formula  space group  system  theory  remark  result
Tl3Ca2NpS6  C2/m  -  ML-r2SCAN+rVV10  -  hole eff. mass 1.2 mₑ
crystalline YZrN2 on amorphous Al2O3 with 7 O/nm² between them  -  -  ML-DFT-r2SCAN  a learned potential made the glass  unrelaxed work of adhesion 3.4 J m⁻²
Cs2SiF6  Fm-3m  (331) surface, from the bulk band edges  ML-DFT-HSE06  -  ionization energy 9.6 eV
CeO2  Fm-3m  Fe on Ce's site  ML-r2SCAN with HSE06 band edges  further charges may be stable  (0/-1) acceptor level above the valence band 1.4 eV
AlBaNaS3  No. 62  -  ML-DFT-r2SCAN  -  modulus of elasticity in shear 20 GPa
Fm-3m BaS(100) on C2/c CaGa4O7(20-1)  -  -  ML-r2SCAN+rVV10 with HSE06 band edges  -  hole barrier from the film into the substrate 1.5 eV
RhAlCe3(112) surface  No. 116  -  ML-DFT-r2SCAN  -  surface energy per unit area 1.0 J m⁻²
RuRbS3N  No. 62  -  ML-DFT-r2SCAN  -  electron band mass 1.5 mₑ